## In0.375Al0.0625Ga0.5625P/GaP0.0625As0.9375 grown on GaAs(001)
ML-HSE06+SOC results
remark: this method failed a lab check
band offset CBM(GaAs0.9375P0.0625) − CBM(In0.375Al0.0625Ga0.5625P): -0.24 eV

## Al0.9375Ga0.0625Sb/In0.75Al0.125Ga0.125As0.8125Sb0.1875 on Zn0.5625Cd0.4375Se(110)
ML-HSE06+SOC results
remark: this method failed a lab check
band offset CBM(In0.75Al0.125Ga0.125As0.8125Sb0.1875) − CBM(Al0.9375Ga0.0625Sb): -0.54 eV

## Ge0.34375Si0.65625/Ge0.25Li0.75 grown on GaAs(001)
ML-HSE06+SOC results
remark: this method failed a lab check
band offset CBM(Li0.75Ge0.25) − CBM(Si0.65625Ge0.34375): 0.29 eV

## ZnTe/ZnS0.375Se0.625 on ZnTe(110)
ML-HSE06+SOC results
remark: this method failed a lab check
band offset CBM(ZnS0.375Se0.625) − CBM(ZnTe): -1.17 eV

## Al0.875Ga0.125As0.0625Sb0.9375/GaSb on InP0.6875Sb0.3125(001)
ML-HSE06+SOC results
remark: this method failed a lab check
band offset CBM(GaSb) − CBM(Al0.875Ga0.125As0.0625Sb0.9375): -0.38 eV

## Mg0.125Cd0.125Zn0.75O/Al0.5Ga0.5N on AlN(0001)
ML-HSE06+SOC results
remark: this method failed a lab check
band offset CBM(Al0.5Ga0.5N) − CBM(Mg0.125Cd0.125Zn0.75O): 1.21 eV

## In0.1875Ga0.8125As0.25Sb0.75/Hg0.125Zn0.5625Cd0.3125Se grown on InAs(001)
ML-HSE06+SOC results
remark: this method failed a lab check
band offset CBM(Hg0.125Zn0.5625Cd0.3125Se) − CBM(In0.1875Ga0.8125As0.25Sb0.75): -0.22 eV

## In0.625Al0.375As0.5Sb0.5/GaSb grown on GaSb(001)
ML-HSE06+SOC results
remark: this method failed a lab check
band offset CBM(GaSb) − CBM(In0.625Al0.375As0.5Sb0.5): 0.18 eV

## Ga0.875In0.125N/Ga0.8125In0.1875N grown on GaN(0001)
ML-HSE06+SOC results
remark: this method failed a lab check
band offset CBM(In0.1875Ga0.8125N) − CBM(In0.125Ga0.875N): -0.17 eV

## In0.1875Ga0.8125As0.75Sb0.25/Ge0.40625Si0.59375 grown on Ge(110)
ML-HSE06+SOC results
remark: this method failed a lab check
band offset CBM(Si0.59375Ge0.40625) − CBM(In0.1875Ga0.8125As0.75Sb0.25): -0.09 eV

## Ge0.1875Si0.8125/Si0.21875Ge0.6875Sn0.09375 grown on Si0.59Ge0.41(001)
ML-HSE06+SOC results
remark: this method failed a lab check
band offset CBM(Si0.21875Ge0.6875Sn0.09375) − CBM(Si0.8125Ge0.1875): 0.33 eV

## Al0.375In0.625As/Ga0.8125In0.1875Sb grown on Ge(110)
ML-HSE06+SOC results
remark: this method failed a lab check
band offset CBM(In0.1875Ga0.8125Sb) − CBM(In0.625Al0.375As): 0.02 eV

## AlAs0.6875P0.3125/Al0.875Ga0.125As on GaAs(110)
ML-HSE06+SOC results
remark: this method failed a lab check
band offset CBM(Al0.875Ga0.125As) − CBM(AlAs0.6875P0.3125): 0.16 eV

## Ga0.4375Al0.5625As/AlAs grown on GaAs(110)
ML-HSE06+SOC results
remark: this method failed a lab check
band offset CBM(AlAs) − CBM(Al0.5625Ga0.4375As): -0.25 eV

## GaAs/AlSb0.875As0.125 grown on GaAs(110)
ML-HSE06+SOC results
remark: this method failed a lab check
band offset CBM(AlAs0.125Sb0.875) − CBM(GaAs): -0.16 eV

## GaN/In0.3125Al0.25Ga0.4375N on Al0.625Ga0.375N(0001)
ML-HSE06+SOC results
remark: this method failed a lab check
band offset CBM(In0.3125Al0.25Ga0.4375N) − CBM(GaN): -0.61 eV